Machine-learning estimates, not calculations

Ba (110) in contact with zinc blende-structured SiC (110) was studied in ML-predicted r²SCAN+rVV10 (remark: this method failed its lab check), where its work of separation equals 2.03 J/m². Ag (100) on top of MoSi2 (101) was studied in ML-predicted r²SCAN+rVV10, where its work of separation equals 2.38 J/m².